Ca3 Dy1 Pd4 (102) (No. 123)
functional: ML-r²SCAN
adsorption energy of CH3 by r2SCAN: 0.32 eV

LiTa4Os5 (C2/m), (201) surface
functional: ML-RPBE
adsorption energy of S by RPBE: -2.78 eV

Mo2SbS2 (C2/m), (40-1) surface
functional: ML-r²SCAN
adsorption energy of O by r2SCAN: 0.27 eV

F12 Li1 Mg4 Y1 (100) (No. 109)
functional: an ML model of the study of adsorption in HSE06 (starting from r2SCAN's structures)
adsorption energy of OH by HSE06: 1.84 eV

S24 Sr3 W7 (001) (No. 4)
functional: ML-r²SCAN
adsorption energy of H by r2SCAN: 0.17 eV

Cu1 Pd1 Pt12 Si7 (102) (No. 121)
functional: ML-BEEF-vdW, on RPBE's structures
adsorption energy of H by BEEF-vdW: -0.40 eV

Cu7 Hf6 Mg1 (001) (No. 12)
functional: an ML model of the study of adsorption in HSE06 (starting from r2SCAN's structures)
adsorption energy of CO by HSE06: -1.42 eV

GdIrSi (P213), (321) surface
functional: an ML model of the study of adsorption in HSE06 (starting from r2SCAN's structures)
adsorption energy of O by HSE06: -1.87 eV

Co3Ir2 (R-3m), (01-12) surface
functional: ML-RPBE
adsorption energy of H by RPBE: -0.44 eV

Pt (platinum), (111) surface
functional: an ML model of the study of adsorption in HSE06 (starting from r2SCAN+rVV10's structures)
adsorption energy of S by HSE06: -1.63 eV

ScN (scandium(III) nitride) (No. 225), (100) surface
functional: an ML model of the study of adsorption in HSE06 (starting from r2SCAN's structures)
adsorption energy of H by HSE06: 0.00 eV

ordered LaSn0.5Si0.5 (011) (No. 11)
functional: ML-RPBE
adsorption energy of C by RPBE: 2.48 eV

Bi4 Ca1 Ce1 Nb6 O24 (010) (No. 2)
functional: an ML model of the study of adsorption in HSE06+D4 (starting from r2SCAN's structures)
adsorption energy of F by HSE06+D4: 1.29 eV

V9Zn (Cmmm), (100) surface
functional: ML-RPBE
adsorption energy of CH3 by RPBE: -0.09 eV

Be1 Eu1 Ni2 Si1 (001) (No. 107)
functional: ML-RPBE
adsorption energy of C by RPBE: 2.53 eV

Ba1 Ir2 O6 (01-12) (No. 146)
functional: an ML model of the study of adsorption in HSE06 (starting from r2SCAN's structures)
adsorption energy of H by HSE06: -1.52 eV

Cu2 La1 Ni3 (110) (No. 65)
functional: ML-RPBE
adsorption energy of N by RPBE: -0.69 eV

O6 Pd2 Sn1 (11-1) (No. 15)
functional: an ML model of the study of adsorption in HSE06 (starting from r2SCAN's structures)
adsorption energy of CO by HSE06: -1.41 eV

Li1 Mo1 S6 V1 (010) (No. 8)
functional: ML-RPBE
adsorption energy of OH by RPBE: 0.37 eV

Ag3 Br3 Cl1 O1 Y1 (210) (No. 129)
functional: ML-r²SCAN
adsorption energy of F by r2SCAN: 0.32 eV

In3 Te2 V1 (110) (No. 139)
functional: ML-r²SCAN
adsorption energy of F by r2SCAN: -1.01 eV

As1 Ga2 K1 S2 (112) (No. 131)
functional: ML-RPBE
adsorption energy of N by RPBE: 1.61 eV

Pd2 Sb2 Y1 (010) (No. 63)
functional: ML-RPBE
adsorption energy of H by RPBE: 0.17 eV

TaPt2Zn (P4/mmm), (112) surface
functional: ML-RPBE
adsorption energy of H by RPBE: -0.44 eV